Machine-learning estimates, not calculations

ScSi(001) [Cmcm]/Ni3N(11-21) [P6322] was studied in ML-estimated r²SCAN+rVV10, where its work per unit area to separate the interface into two free surfaces equals 3.58 J/m^2. Within ML-estimated r²SCAN+rVV10, CuGaSe2(101) [I-42d]/CdS(110) [F-43m] is found to have a work per unit area to separate the interface into two free surfaces of 0.53 J/m^2. NbAs(101) [I41md]/Ti8C5(0001) [R-3m] was studied in ML-estimated r²SCAN+rVV10, where its work per unit area to separate the interface into two free surfaces equals 4.05 J/m^2. Pd(001) bonded to MoSi2(110) was studied in ML-estimated r²SCAN+rVV10 (remark: this method has passed no lab check, and failed one on pairs that react), where its reversible work per unit area to separate the interface into two free surfaces equals 4.25 J/m^2. Within ML-estimated r²SCAN+rVV10, In(101) bonded to YB6(111) (remark: this method has passed no lab check, and failed one on pairs that react) is found to have a reversible work per unit area to separate the interface into two free surfaces of 0.93 J/m^2. CoSi(110) [P213]/HfO2(110) [Fm-3m] was studied in ML-estimated r²SCAN+rVV10 (remark: this method failed a lab check: work of separation), where its work per unit area to separate the interface into two free surfaces equals 1.49 J/m^2. Within ML-estimated r²SCAN+rVV10, TiRe(110) [Pm-3m]/AgTcO4(001) [I41/a] (remark: this method failed a lab check: work of separation) is found to have a work per unit area to separate the interface into two free surfaces of 3.72 J/m^2. Pnma Cr3C2(001) on P-3m1 CaMg2Sb2(0001) was studied in ML-estimated r²SCAN+rVV10 (remark: this method failed a lab check: work of separation), where its work per unit area to separate the interface into two free surfaces equals 1.81 J/m^2.